Estimated by a model fitted to DFT

ML-predicted r²SCAN+rVV10 run on ThP(100) (Fm-3m)/Ag2F(10-10) (P-3m1) finished: ideal work of separation = 2.26 J m⁻²
ML-predicted r²SCAN+rVV10 run on Ca(111) coating on MoO2(010) (remark: this method has passed no lab check, and failed one on pairs that react) finished: ideal work of separation = 3.16 J m⁻²
ML-predicted r²SCAN+rVV10 run on Hf3AlN(010) (Cmcm)/As2O5(101) (P2_12_12_1) (remark: this method failed a lab check: work of separation) finished: ideal work of separation = 6.48 J m⁻²
ML-predicted r²SCAN+rVV10 run on RbIO3(11-20) (R3m)/TlBiTe2(10-14) (R-3m) finished: ideal work of separation = 0.37 J m⁻²
ML-predicted r²SCAN+rVV10 run on Pm-3m SrHg(110) on P63/mmc Ho(0001) finished: ideal work of separation = 1.74 J m⁻²
ML-predicted r²SCAN+rVV10 run on Hf2Ge(112) (I4/mcm)/TaSb2(001) (C2/m) finished: ideal work of separation = 3.44 J m⁻²
ML-predicted r²SCAN+rVV10 run on R32 Ni3Se2(11-20) on P6/mmm NdGa2(10-11) finished: ideal work of separation = 2.88 J m⁻²
ML-predicted r²SCAN+rVV10 run on Pt2Si(100) (I4/mmm)/PdAs2(100) (Pa-3) finished: ideal work of separation = 2.08 J m⁻²
ML-predicted r²SCAN+rVV10 run on NbAs(001) (I4_1md)/In(110) (I4/mmm) finished: ideal work of separation = 3.38 J m⁻²
ML-predicted r²SCAN+rVV10 run on BaHI(001) (P4/nmm)/LaSF(001) (P4/nmm) finished: ideal work of separation = 0.17 J m⁻²
ML-predicted r²SCAN+rVV10 run on MoN(11-20) (P6_3mc)/BaAg5(0001) (P6/mmm) finished: ideal work of separation = 2.4 J m⁻²
ML-predicted r²SCAN+rVV10 run on Pm-3m ScPt(110) on I4/m Zr5Te4(110) finished: ideal work of separation = 1.4 J m⁻²
ML-predicted r²SCAN+rVV10 run on W(100) (Im-3m)/Pa(101) (I4/mmm) finished: ideal work of separation = 5.6 J m⁻²
ML-predicted r²SCAN+rVV10 run on RbAgO(101) (I4/mmm)/SnNb2O6(100) (C2/c) finished: ideal work of separation = 0.8 J m⁻²
ML-predicted r²SCAN+rVV10 run on TiB2(10-11) (P6/mmm)/PtSi(011) (Pnma) finished: ideal work of separation = 2.72 J m⁻²
ML-predicted r²SCAN+rVV10 run on PdTe2(0001) (P-3m1)/Ti2AlN(0001) (P6_3/mmc) finished: ideal work of separation = 3.02 J m⁻²